Estimates, from a fitted model

Columns: ML-estimated C33 [GPa]; ML-estimated linear thermal expansion coefficient [ppm/K]; ML-estimated volume per atom [Å³]
LuTi2B2C: 350 6.8 12.00
Mn0.98Zn0.008Sr0.002Ca0.01CO3: 130 13.1 10.37
LuIr2B2C: 390 5.6 12.13
HoNi2C0.94B2N0.06: 280 8.9 10.78
CCo0.05Mg0.95O3: 150 12.5 9.35
DyVGe: 170 10.9 19.38
Mn0.5Zn0.5As: 110 13.0 19.52
Fe5SbC2 (I4/mcm, tetragonal): 230 11.6 11.01